Estimates for ideal, clean interfaces

According to ML-r2SCAN+rVV10, P6₃/mmc Os(101̄0) on I4/mmm TiAl₃(101) has a work per unit area to separate the interface into two free surfaces of 4.87 J/m².
According to ML-r2SCAN+rVV10, Fm-3m Pt(111) on I4/mcm Pt3Ge(211) has a work per unit area to separate the interface into two free surfaces of 3.31 J/m².
At the ML-r2SCAN+rVV10 level, P4/mbm Mo₃B₂(100) on Pm3̄m HfRu(110) shows a work per unit area to separate the interface into two free surfaces of 4.8 J/m².
According to ML-r2SCAN+rVV10, Pm3̄m LaZn(110) on Cmc2₁ Ge₂ON₂(110) (remark: this method failed a lab check: work of separation) has a work per unit area to separate the interface into two free surfaces of 3.28 J/m².
At the ML-r2SCAN+rVV10 level, Pm3̄m LuPd(111) on P3̄m1 CaMg₂Sb₂(101̄1) (remark: this method failed a lab check: work of separation) shows a work per unit area to separate the interface into two free surfaces of 1.56 J/m².
At the ML-r2SCAN+rVV10 level, Fd-3m LaRh2(111) on I4/mmm NbGa3(101) shows a work per unit area to separate the interface into two free surfaces of 3 J/m².
At the ML-r2SCAN+rVV10 level, P4/nmm PbBrF(001) on F-43m CdTe(100) shows a work per unit area to separate the interface into two free surfaces of 0.2 J/m².
At the ML-r2SCAN+rVV10 level, Pm3̄m YbIn(100) on Fd3̄m ZrW₂(110) shows a work per unit area to separate the interface into two free surfaces of 3.56 J/m².
At the ML-r2SCAN+rVV10 level, P6̄2m TaN(101̄1) on I4₁/a SrZnF₄(001) (remark: this method failed a lab check: work of separation) shows a work per unit area to separate the interface into two free surfaces of 1.52 J/m².
According to ML-r2SCAN+rVV10, Pnma LaCrO₃(100) on P4₂/mnm MgF₂(110) has a work per unit area to separate the interface into two free surfaces of 0.86 J/m².
At the ML-r2SCAN+rVV10 level, Fm3̄m SrS(100) on P3₁21 BeF₂(011̄1) shows a work per unit area to separate the interface into two free surfaces of 0.86 J/m².
According to ML-r2SCAN+rVV10, R3̄c LaCuO₃(011̄2) on I4/mmm Pt₂Si(100) has a work per unit area to separate the interface into two free surfaces of 2.99 J/m².
At the ML-r2SCAN+rVV10 level, P6̄m2 NbN(101̄1) on P6₃/m Si₃N₄(101̄0) (remark: this method failed a lab check: work of separation) shows a work per unit area to separate the interface into two free surfaces of 4.26 J/m².
At the ML-r2SCAN+rVV10 level, R3̄m LiCoO₂(0001) on Fm3̄m HfO₂(110) shows a work per unit area to separate the interface into two free surfaces of 1.85 J/m².
According to ML-r2SCAN+rVV10, P6₃/mmc Be(101̄1) on R3̄c Ga₂O₃(011̄2) (remark: this method failed a lab check: work of separation) has a work per unit area to separate the interface into two free surfaces of 2.45 J/m².
At the ML-r2SCAN+rVV10 level, I4/mcm Zr2Si(101) on Fm-3m Rh(111) shows a work per unit area to separate the interface into two free surfaces of 4.84 J/m².
According to ML-r2SCAN+rVV10, Pbam Bi₂Al₄O₉(010) on F4̄3m CdTe(110) has a work per unit area to separate the interface into two free surfaces of 0.25 J/m².
According to ML-r2SCAN+rVV10, P4/mcc TaTe4(100) on Fm-3m Al(111) has a work per unit area to separate the interface into two free surfaces of 0.62 J/m².
According to ML-r2SCAN+rVV10, Im3̄m Fe(111) on R3̄ CrI₃(0001) (remark: this method failed a lab check: work of separation) has a work per unit area to separate the interface into two free surfaces of 1.09 J/m².
According to ML-r2SCAN+rVV10, F4̄3m ThNiSn(110) on Pnma SrSnO₃(001) has a work per unit area to separate the interface into two free surfaces of 2.46 J/m².
At the ML-r2SCAN+rVV10 level, I4/mcm Ir₃Si(101) on Fd3̄m HfMo₂(111) shows a work per unit area to separate the interface into two free surfaces of 6.35 J/m².
According to ML-r2SCAN+rVV10, Im3̄m K(100) on Fm3̄m Rh₂P(110) has a work per unit area to separate the interface into two free surfaces of 1.31 J/m².
According to ML-r2SCAN+rVV10, I4/mmm Sr₄As₂O(110) on Fm3̄m ZrO₂(110) has a work per unit area to separate the interface into two free surfaces of 0.76 J/m².
According to ML-r2SCAN+rVV10, Fd-3m HfMo2(110) on Im-3m W(110) has a work per unit area to separate the interface into two free surfaces of 5.39 J/m².